# A fitted model's guesses

We ran ML-r2SCAN+rVV10 with HSE06 band edges on Te₄O₉(0001) (R-3) on top of AlInAs₂(100) (P-4m2) [zincblende (110)] and found that its VBO (Te₄O₉ − AlInAs₂) is -2.53 eV.

We ran ML-r2SCAN+rVV10 with HSE06 band edges on KMnF₃(100) (Pm-3m) on top of CuScO₂(11-20) (P6₃/mmc) and found that its VBO (KMnF₃ − CuScO₂) is -1.22 eV.

We ran ML-r2SCAN+rVV10 with HSE06 band edges on CaCN₂(11-20) (R-3m) on top of MgAl₂C₂(10-11) (P-3m1) and found that its VBO (CaCN₂ − MgAl₂C₂) is -2.33 eV.

When Sb₂Se₃(100) (Pnma) on top of ErAuSn(110) (F-43m) is calculated with ML-r2SCAN+rVV10 with HSE06 band edges (remark: 4f levels left out), the VBO (Sb₂Se₃ − ErAuSn) is -1.10 eV.

When OsAs₂(010) (Pnnm) on top of AlF₃(01-12) (R-3c) is calculated with ML-r2SCAN+rVV10 with HSE06 band edges, the VBO (OsAs₂ − AlF₃) is 6.21 eV.

When Fm-3m BaO(100) on Pm-3m BaSnO3(100) is calculated with ML-r2SCAN+rVV10 with HSE06 band edges, the VBO (BaO − BaSnO₃) is 0.71 eV.

We ran ML-r2SCAN+rVV10 with HSE06 band edges on HfO₂(111) (Fm-3m) on top of Bi₂Ti₄O₁₁(201) (C2/c) and found that its VBO (HfO₂ − Bi₂Ti₄O₁₁) is -0.15 eV.

When Nb₂O₅(100) (C2/c) on top of Bi₂Te₂S(0001) (R-3m) is calculated with ML-r2SCAN+rVV10 with HSE06 band edges, the VBO (Nb₂O₅ − Bi₂Te₂S) is -3.14 eV.